Crystal; Space group; Functional; Remark; Estimated band gap E_g [eV]
NpLuRb2Se4; No. 10; ML-r²SCAN+rVV10; -; 0.92
Bi2CuPtBa; No. 11; ML-r²SCAN+rVV10; -; 0.00
ErZr2As9; R-3m; ML-DFT (r2SCAN); 4f levels left out; 0.00
Sr2Al3PtSi4; P-4m2; ML-DFT (r2SCAN); -; 0.00
Al2Si6Ag3Sn; No. 115; ML-DFT (r2SCAN); -; 0.00
BiIrO5; No. 65; ML-r²SCAN+rVV10; -; 0.00
La2ZnPt4As3; P-4m2; ML-DFT (r2SCAN); -; 0.00
BeSn4Ag; No. 123; ML-OFR2; -; 0.00
Al3Rh2FeY3; No. 189; ML-DFT (PBEsol); -; 0.00
Pt2Al28Mn7Na; No. 166; ML-DFT (r2SCAN); -; 0.00
Zn4FeRh2Y; No. 166; ML-DFT (r2SCAN); -; 0.00
InFe2Y2; No. 146; ML-DFT (r2SCAN); -; 0.00
SnNi2Mn; No. 194; ML-DFT (r2SCAN); -; 0.00
OsSr2SiSe6; No. 2; ML-DFT (r2SCAN); -; 0.39
SrCaNiF7; P21/c; ML-r²SCAN+U; -; 1.44
SrZn5Ge2; Immm; ML-DFT (r2SCAN); -; 0.00